Neural-network predictions for possibly hypothetical materials

Within ML-r2SCAN+rVV10, glassy Y-Al-Zr-O (cation ratio Y:Al:Zr = 42:39:19) (remark: a learned potential made the glass) is found to have a density of 4.56 g/cm³.
Within ML-r2SCAN, Mn5FeBi6 in R-3 is found to have an energy of formation of 0.05 eV/atom.
amorphous Sb26As14Ge13Se47 was studied in ML-r2SCAN+rVV10 (remark: a learned potential made the glass), where its formation energy equals -0.10 eV/atom.
a (10-1)-oriented InLi4SbO6 surface in C2 was studied in ML-r2SCAN, where its ionization energy equals 5.94 eV.
Within ML-r2SCAN, a (151)-oriented Pd5Fe surface in Cmmm is found to have a work function of 4.78 eV.
The (110) surface of MnLaCrO4 in Imma (from the bulk band edges) was studied in ML-HSE06, where its ionization energy equals 4.42 eV.
Within ML-r2SCAN, ytterbium hexaboride in P6_3/mmc is found to have a predicted band gap of 0.00 eV.
a (001)-oriented CdY5Te4 surface in I4/m was studied in ML-r2SCAN+rVV10, where its work function equals 3.27 eV.
VBaRbF6 in P3m1 was studied in ML-r2SCAN+U, where its mean electron mass equals 36 m_e.
Within ML-HSE06, a (100)-oriented GaInZnMg2Sb2As2 surface in P1 (from the bulk band edges) is found to have an ionization energy of 4.94 eV.
RhRuScY in P4mm was studied in ML-r2SCAN, where its plasma frequency equals 5.60 eV.
Be4B on GaSb(110) was studied in ML-r2SCAN, where its interface energy equals 1.35 J/m².
Ca2ZrSiNi7W in Cmc2_1 was studied in ML-r2SCAN, where its predicted band gap equals 0.00 eV.
ZrRe2N4 in Pmc21 was studied in ML-r2SCAN, where its predicted band gap equals 0.00 eV.
Within ML-r2SCAN, In in Ru at 800 K is found to have a free energy of segregation to grain boundaries of -0.73 eV.
amorphous Al68Ge19Pd13 oxide was studied in ML-r2SCAN (remark: a learned potential made the glass), where its formation energy equals -2.72 eV/atom.